According to ML-DFT-r2SCAN, Al3Cr8Co2Si4Te24Pt (space group P-1) has a distance to the next conduction band of its spin of 0.10 eV.
At the ML-r2SCAN+U level, RaMoH6 (space group P-1) shows a distance to the next conduction band of its spin of 0.64 eV.
According to ML-r2SCAN+rVV10, PrUAgH2Br11 (space group Cmc21) has a distance to the next conduction band of its spin of 0.01 eV.
According to ML-r2SCAN+U+rVV10, Mg13Co4Ni3O21 (space group P-1) has a distance to the next conduction band of its spin of 0.05 eV.
At the ML-r2SCAN+U level, MnVBiO6 (space group Pbcn) shows a distance to the next conduction band of its spin of 0.01 eV.
At the ML-DFT-r2SCAN level, K4Eu2UPb4O16 (space group P-1) shows a distance to the next conduction band of its spin of 0.12 eV.
At the ML-DFT-r2SCAN level, RbAgNpS3 (space group P21/m) shows a distance to the next conduction band of its spin of 0.01 eV.
At the ML-DFT-r2SCAN level, SrBa3IrO6 (space group C2) shows a distance to the next conduction band of its spin of 0.04 eV.
According to ML-DFT-r2SCAN, Sr3CrNp2O9 (space group P-3m1) has a distance to the next conduction band of its spin of 0.03 eV.
According to ML-r2SCAN+U, SrLuMn2Fe5O13 (space group P21/c) has a distance to the next conduction band of its spin of 0.04 eV.
According to ML-r2SCAN+rVV10, Po2PuSbTe4 (space group P2/m) has a distance to the next conduction band of its spin of 0.04 eV.
At the ML-DFT-r2SCAN level, Cs4NaIr3O12 (space group Im-3m) shows a distance to the next conduction band of its spin of 0.03 eV.
At the ML-DFT-r2SCAN level, CaCu3TePt4Se3O24 (space group P-1) shows a distance to the next conduction band of its spin of 0.10 eV.
At the ML-r2SCAN+rVV10 level, C24H22CuN4O8 (space group P-1) shows a distance to the next conduction band of its spin of 0.63 eV.
At the ML-r2SCAN+U level, La4Co3YO12 (space group P-1) shows a distance to the next conduction band of its spin of 0.05 eV.
According to ML-r2SCAN+U, Mn2NbMoO6 (space group C2/m) has a distance to the next conduction band of its spin of 0.23 eV.